Estimated by a model fitted to DFT

Formula & Symmetry & Case & Functional & Migration barrier [eV] \\
\hline
WSe2 & P63/mmc & Br migration by the interstitial mechanism, bulk 2H, charge -1 & estimated r2SCAN & 1.24 \\
garnet Y$_3$Al$_5$O$_{12}$ & - & Fe$_{\mathrm{i}}$ migration, singly positive & estimated HSE06 & 0.56 \\
ordered zinc-blende Si$_{0.5}$Ge$_{0.5}$ & - & Ni$_{\mathrm{i}}$ migration, doubly positive & ML-estimated r2SCAN & 0.62 \\
TiSi2 & Fddd & Mg migration by the vacancy mechanism, C54, on Si's site, paired with a vacancy of Si & estimated r2SCAN & 1.19 \\
4H-SiC & - & Mo$_{\mathrm{i}}$ migration, triply positive & ML-r2SCAN & 2.92 \\
wurtzite ZnO & - & Co$_{\mathrm{i}}$ migration, singly positive & ML-predicted r2SCAN & 0.77 \\
rhombohedral LaAlO$_3$ & - & Fe$_{\mathrm{i}}$ migration, net charge 0 & estimated r2SCAN & 1.25 \\
Y2O3 & Ia-3 & W migration by the interstitial mechanism, bixbyite, charge +1 & estimated HSE06 & 2.09 \\
zinc-blende ZnSe & - & vacancy-assisted diffusion of substitutional As on Zn sites, singly negative & estimated r2SCAN & 1.82 \\
rock-salt ZrN & - & vacancy-assisted diffusion of substitutional Sn on Zr sites & estimated r2SCAN & 3.58 \\
anatase TiO$_2$ & - & Cr$_{\mathrm{i}}$ migration, doubly positive & surrogate HSE06 & 1.14 \\
C & Fd-3m & Sb migration by the interstitial mechanism, diamond-cubic, charge -1 & ML-HSE06 & 5.87 \\
zircon-type ZrSiO$_4$ & - & vacancy-assisted diffusion of substitutional Cl on O sites, triply positive & surrogate r2SCAN & 2.65 \\
zinc-blende GaAs & - & vacancy-assisted diffusion of substitutional C on As sites, doubly negative & estimated r2SCAN & 2.51 \\
ZnS & F-43m & Zr migration by the interstitial mechanism, zinc-blende, charge +1 & surrogate r2SCAN & 1.26 \\
hexagonal La$_2$O$_3$ & - & Si$_{\mathrm{i}}$ migration, doubly negative & ML-HSE06 & 1.04 \\
β-Si$_3$N$_4$ & - & Sc$_{\mathrm{i}}$ migration, singly positive & ML-estimated r2SCAN & 0.45 \\
zinc-blende ZnTe & - & La$_{\mathrm{i}}$ migration, triply positive & ML-estimated r2SCAN & 1.24 \\
GaP & F-43m & W migration by the interstitial mechanism, zinc-blende, charge +1 & ML-estimated r2SCAN & 1.12 \\
bulk 2H-WS$_2$ & - & Ga$_{\mathrm{i}}$ migration, singly positive & surrogate r2SCAN & 1.28 \\
GaN & P63mc & Ta migration by the interstitial mechanism, wurtzite, charge 0 & ML-predicted r2SCAN & 1.4 \\
tetragonal SrTiO$_3$ & - & Re$_{\mathrm{i}}$ migration, singly positive & ML-r2SCAN & 1.99 \\
zinc-blende AlAs & - & Pd$_{\mathrm{i}}$ migration, net charge 0 & ML-estimated HSE06 & 0.37 \\
rock-salt TaC & - & vacancy-assisted diffusion of substitutional F on C sites & ML-estimated r2SCAN & 2.87 \\